Surrogate-model predictions

Within ML-predicted r²SCAN+rVV10, Ta₂Ni(101) grown on bcc W(100) is found to have a work of separation per unit area of 6.1 J/m².